Importantly, the ML-estimated elastic constant c33 of Ba0.92Eu0.08Ga2 (P6/mmm) is 148 GPa.